{"formula": "monoclinic CaAgNb3", "sg": "P21/m", "xc": "ML-DFT-r2SCAN", "states at the Fermi level [per eV per atom]": 0.77}
{"formula": "monoclinic V2Te2O", "sg": "P2/c", "xc": "ML-r²SCAN+rVV10", "states at the Fermi level [per eV per atom]": 0.375}
{"formula": "cubic Mn3Ga2Ni3C2", "sg": "Pm-3m", "xc": "ML-DFT-r2SCAN", "states at the Fermi level [per eV per atom]": 0.422}
{"formula": "tetragonal CaAl4", "sg": "I4/mmm", "xc": "ML-DFT-r2SCAN", "states at the Fermi level [per eV per atom]": 0.272}
{"formula": "tetragonal Mg3PaZn3SbN8", "sg": "I4mm", "xc": "ML-DFT-r2SCAN", "states at the Fermi level [per eV per atom]": 0.139}
{"formula": "MgAg2Zn9", "sg": "R-3m", "xc": "ML-DFT-r2SCAN", "states at the Fermi level [per eV per atom]": 0.192}
{"formula": "tetragonal CaNiRhGa2", "sg": "P4/nmm", "xc": "ML-DFT-r2SCAN", "states at the Fermi level [per eV per atom]": 0.423}
{"formula": "triclinic Cu4Pd7Hf", "sg": "P-1", "xc": "ML-DFT-r2SCAN", "states at the Fermi level [per eV per atom]": 0.336}